Surrogate-model predictions

Task: estimate the surrogate r²SCAN+rVV10 result for Be(0001) on SiO2(0001) (quartz structure) (remark: this method failed a lab check: a work of adhesion's change between two substrates).
Answer: ideal work of separation (W_sep) 0.15 J/m^2

Task: estimate the surrogate r²SCAN+rVV10 result for Pnma NiGe(101) on Fm-3m Co2MnSi(111).
Answer: separation work 4.06 J/m^2

Q: What does surrogate r²SCAN+rVV10 give for monoclinic HfTe3(001)/cubic RbAu(110) (remark: this method failed a lab check: work of separation)?
A: The separation work is 0.61 J/m^2.

Q: What does surrogate r²SCAN+rVV10 give for tetragonal Sn(100)/tetragonal SnO2(101) (remark: this method failed a lab check: work of separation)?
A: The separation work is 1.26 J/m^2.

Q: What does surrogate r²SCAN+rVV10 give for tetragonal W2B(211)/cubic Ti3InN(100)?
A: The separation work is 4.35 J/m^2.

Q: What does surrogate r²SCAN+rVV10 give for tetragonal In(101)/cubic ZnCr2O4(110) (remark: this method failed a lab check: work of separation)?
A: The separation work is 1.3 J/m^2.

Task: estimate the surrogate r²SCAN+rVV10 result for Cd(0001)/scheelite-structured LiYF4(112) (remark: this method failed a lab check: a work of adhesion's change between two substrates).
Answer: ideal work of separation (W_sep) 0.32 J/m^2

Q: What does surrogate r²SCAN+rVV10 give for P42/mnm TaO2(110) on Pm-3m SrZrO3(100) (remark: this method failed a lab check: work of separation)?
A: The separation work is 2.08 J/m^2.

Q: What does surrogate r²SCAN+rVV10 give for tetragonal Sn(110)/hexagonal Pd2Si(10-10)?
A: The separation work is 2.2 J/m^2.

Q: What does surrogate r²SCAN+rVV10 give for hexagonal LaCu2(10-11)/trigonal SrMg2Sb2(0001) (remark: this method failed a lab check: work of separation)?
A: The separation work is 1.43 J/m^2.

Q: What does surrogate r²SCAN+rVV10 give for cubic HfIr3(100)/trigonal SrSb2O6(10-12) (remark: this method failed a lab check: work of separation)?
A: The separation work is 3.1 J/m^2.

Task: estimate the surrogate r²SCAN+rVV10 result for cubic Ag(100)/orthorhombic AlO2H(100) (remark: this method failed a lab check: work of separation).
Answer: separation work 0.43 J/m^2

Task: estimate the surrogate r²SCAN+rVV10 result for I4/mmm In(101) on Fm-3m Co(100).
Answer: separation work 2.57 J/m^2

Task: estimate the surrogate r²SCAN+rVV10 result for Pnma Ir2Si(001) on P6/mmm ZrB2(10-11).
Answer: separation work 4.01 J/m^2

Q: What does surrogate r²SCAN+rVV10 give for hexagonal Ti2AlC(0001)/cubic HoHg(110)?
A: The separation work is 3.02 J/m^2.

Q: What does surrogate r²SCAN+rVV10 give for Pnnm CuSe2(101) on Pm-3m BaZrO3(110) (remark: this method failed a lab check: work of separation)?
A: The separation work is 0.69 J/m^2.